crystal  space group  theory  remark  maximum zone-center phonon frequency (no LO-TO splitting) [1/cm]
InS$_{2}$BrO$_{8}$  C2/m, monoclinic  ML-DFT-HSE06  without LO-TO splitting  1321
ZrGaAgSN$_{2}$  Pmmn, orthorhombic  ML-DFT-r2SCAN  without LO-TO splitting  712
manganese zirconium molybdenum oxide (Mn$_{2}$ZrMoO$_{8}$)  Cmmm, orthorhombic  ML-r2SCAN+U  without LO-TO splitting  799
In2GeSe  C2/c  ML-r2SCAN+rVV10  without LO-TO splitting  234